{"compound": "Cu2CdGeSe2S2", "space_group": "C2", "system": "Cr_Ge", "method": "an ML model of the study of a defect (r2SCAN, against HSE06's band edges)", "remark": "further charges may be stable", "defect formation energy E_f (E_F at midgap, most favorable chemical potentials) [eV]": 1.2}